| Crystal | Space group | System | Functional | Remark | Result |
|---|---|---|---|---|---|
| Nd2CuRuO6 | P21/c | (100) surface | ML-RPBE | - | adsorption energy of OH by RPBE 0.10 eV |
| NbZn3 | Pmmn | (021) surface | ML-r2SCAN | - | work function 4.36 eV |
| interface of ZnTe with Hg0.25Cd0.625Mg0.125Te on ZnTe(001) | - | - | ML-HSE06+SOC | this method failed a lab check | hole barrier from the first layer into the second -0.26 eV |
| CdCa7Se8 | No. 8 | neutral Se vacancy (V_Se), in the selenium-rich limit | ML-r2SCAN | - | defect formation energy 3.69 eV |
| interface of β-(InxAl1−x)2O3 (x = 0.125) with β-(AlxGa1−x)2O3 (x = 0.125) on β-Al0.5In0.25Ga1.25O3(010) | - | - | an ML model of a dielectric-dependent hybrid+SOC | this method failed a lab check | hole barrier from the first layer into the second -0.30 eV |
| Ni(111) on TeO2(100) (paratellurite structure) | - | - | ML-r²SCAN+rVV10 with HSE06 band edges | - | electron barrier 1.95 eV |
| melt-quenched amorphous Ge0.13Sb0.55Se0.32 | - | - | ML-r²SCAN+rVV10 | a learned potential made the glass | formation energy -0.01 eV/atom |
| Ni2RuIr2 | No. 71 | (Ni_Ru + Ru_Ni) defect complex, charge: 0 | ML-r2SCAN | - | energy to exchange two nearby atoms -0.18 eV |